trigonal GaTe2S6 [P-31m, trigonal], (10-11) face; ML-DFT (r2SCAN); specific surface energy: 0.08 J m-2
monoclinic Zr3PoO8 [Cm, monoclinic], (111) face; ML-DFT (r2SCAN); specific surface energy: 0.93 J m-2